triclinic Be1 F6 Li4 [P-1, triclinic] | ML-r²SCAN | ratio of bulk modulus to shear modulus: 1.98
Ba2ZnHf2OS6 [P-421m] | ML-r2SCAN shifted to the HSE06 gap | n (E ∥ c, λ = 589 nm): 2.41
monoclinic Ge2 S2 Ta1 [Cc, monoclinic] | ML-r2SCAN+rVV10 | vibrational free energy at 600 K: -131 meV/atom
Hf4Zr3AlNi7As5 [Cmm2] | ML-r²SCAN | position of the lowest plasmon resonance: 18.6 eV
trigonal Fe9 Hg2 Zn4 [P-3m1, trigonal] | ML-r²SCAN | ε_1 at 633 nm: -5.4
orthorhombic ordered CoSi0.375Sn0.625 [Cmcm, orthorhombic] | ML-r²SCAN | mean atomic volume: 14.2 A^3/atom
orthorhombic dicalcium stannide [Pnma, orthorhombic], at a temperature of 300 K | ML-r²SCAN | percentage of the inverse lifetime of heat-carrying phonons due to four-phonon collisions: 8.5
orthorhombic Ca1 Pd4 W2 [Cmm2, orthorhombic] | ML-r²SCAN | Poisson ratio: 0.332